Machine-learning estimates, not calculations

Q: What does ML-estimated HSE06 hybrid DFT give for a V(C)-P(Si) pair in zinc-blende silicon carbide (remark: shallow levels aren't counted)?
A: The (+2/+1) double donor level below the conduction band is 1.19 eV.

Task: estimate the surrogate HSE06 hybrid DFT result for F on O's site next to interstitial Co in HfO2 in Pca21 (remark: shallow levels aren't counted).
Answer: (+3/+2) triple donor level below the conduction band 3.49 eV

Task: estimate the ML-HSE06 hybrid DFT result for a F(i)-Cr(i) pair in alpha-alumina in R-3c (remark: shallow levels aren't counted).
Answer: (0/−1) acceptor level below the conduction band 2.36 eV

Q: What does ML-predicted HSE06 hybrid DFT give for a N(i)-Zn(Y) pair in cubic yttrium oxide (remark: shallow levels aren't counted)?
A: The (0/−1) acceptor level below the conduction band is 2.73 eV.

Q: What does ML-predicted HSE06 hybrid DFT give for a Sn(Zr)-Ge(Zr) pair in monoclinic zirconia (remark: shallow levels aren't counted)?
A: The (0/−2) transition level below the conduction band is 1.48 eV.

Task: estimate the ML-predicted HSE06 hybrid DFT result for a Li(Mg)-Be(Mg) pair in B1 magnesium oxide (remark: shallow levels aren't counted).
Answer: (+1/0) donor level below the conduction band 6.39 eV